Approximate values from a learned model for materials that may not exist:

- Ca6In12As6Se13S2 (space group P21): ML-r2SCAN+rVV10 shear modulus 17.4 GPa
- Re<sub>9</sub>Mg<sub>8</sub>Ba<sub>10</sub> (space group I4mm): ML-GGA-PBEsol shear modulus 13.3 GPa
- Pb<sub>3</sub>SiO<sub>5</sub> (space group P2<sub>1</sub>): ML-r²SCAN shear modulus 23.4 GPa
- TlSnRu<sub>3</sub>Pt<sub>3</sub> (space group Cccm): ML-r²SCAN shear modulus 44.7 GPa